1. SmLiTeS [Pbca]: ML-HSE06 hybrid DFT (remark: 4f levels left out) estimated electronic band gap 1.8 eV
2. C12F10CuN2O6 [Cc]: ML-HSE06 hybrid DFT estimated electronic band gap 3.3 eV